Estimated by a model fitted to DFT

ML-estimated r2SCAN gives I diffusing interstitially in zinc-blende boron arsenide (q = +3) a migration barrier of 2.71 eV. surrogate r2SCAN predicts that P diffusing interstitially in α-quartz germanium dioxide (q = +3) has a migration barrier of 1.61 eV. surrogate r2SCAN predicts that Fe diffusing interstitially in 4H-silicon carbide (q = +1) has a migration barrier of 2.35 eV. ML-HSE06 predicts that H diffusing interstitially in β-gallium oxide (q = -1) has a migration barrier of 0.96 eV. surrogate r2SCAN gives diffusion of the Ta_Zr-V_Zr complex in tetragonal zirconia (q = -3) a migration barrier of 3.42 eV. surrogate HSE06 predicts that W diffusing interstitially in zinc-blende cadmium telluride (q = +1) has a migration barrier of 1 eV. estimated r2SCAN predicts that W diffusing interstitially in cuprite cuprous oxide (q = +2) has a migration barrier of 1.08 eV. surrogate r2SCAN gives Sb diffusing interstitially in wurtzite beryllium oxide (q = -1) a migration barrier of 1.59 eV.